According to ML-r2SCAN with HSE06 band edges, Dy on La's site in La3SbO3 (space group C2/m) (in the growth that favours it most) (remark: further charges may be stable) has a formation energy (EF = Eg/2) of 0.11 eV.

At the ML-r2SCAN, quasi-harmonic to first order level, Tm2BeC2 (space group I4/mmm) shows a mean linear thermal expansion coefficient at 300 K from r2SCAN of 6.5 ppm/°C.

According to ML-r²SCAN, LiPd(InO3)2 (space group P-1) has a shear elastic modulus of 46.4 GPa.

At the ML-r2SCAN+rVV10 with HSE06 band edges level, Pr2Sn2O7 (110) [Fd-3m] with a Si3N4 (10-10) [P31c] overlayer (remark: 4f levels left out) shows a valence band offset of Si3N4 with respect to Pr2Sn2O7 of 1.55 eV.

At the ML-r2SCAN+rVV10 level, a (40-1)-oriented surface of Al2SiTe (space group C2/m) shows a specific surface energy of 0.55 J m-2.

At the ML-r2SCAN+rVV10 level, a (01-12)-oriented surface of Ca2HgSe3 (space group P-3m1) (from the bulk band edges) shows an ionization potential of 5.05 eV.

At the ML-r2SCAN+rVV10 level, a (110)-oriented surface of Sr2SbN3 (space group Cmc21) shows an ionization potential of 3.43 eV.

At the ML-r²SCAN level, Ra7ZrSi6O21 (space group R-3) shows a bulk modulus of 68 GPa.